- Ba2K2BiAsO [I4mm]: ML-r²SCAN shifted to the HSE06 gap with spin–orbit coupling long-wavelength refractive-index anisotropy 0.28
- orthorhombic Al2BiGe3O17PuTl2 [Cmmm]: ML-r²SCAN shifted to the HSE06 gap long-wavelength refractive-index anisotropy 0.152